Estimates, from a fitted model

For each compound: ML-estimated band gap [eV]; ML-estimated bulk modulus B [GPa]; ML-estimated Young's modulus [GPa]; ML-estimated shear modulus [GPa]
LiBiP2O6: 3.86, 57, 74, 30.4
CsYHgS3 (cesium yttrium mercury sulfide): 3.17, 34.2, 46.5, 18.1
TaNTe: 0.32, 62, 90, 35.7
Al0.78Ga0.22P (aluminum gallium phosphide): 2.45, 88, 125, 49.4
NaYbTe2: 1.47, 35.6, 43.3, 16.6
SiNF (R-3m): 6.53, 63, 149, 63
In0.33Ga1.67O3: 4.38, 171, 197, 73
KIn0.95Al0.05Sn2Se6 (R-3m): 1.75, 21.6, 29.0, 11.2